# Neural-network predictions for possibly hypothetical materials

[ML-r²SCAN+rVV10 with HSE06 band edges] 1L HfS₂ on a Tl(0001) electrode (remark: this method failed a lab check): Ec − EF at the interface = 0.23 eV